Estimates from a network trained on simulations for known or invented materials (not simulated directly)

* Rb2NaAsCl6 in I4/m: ML-r²SCAN+rVV10 electron effective mass 0.84 m_e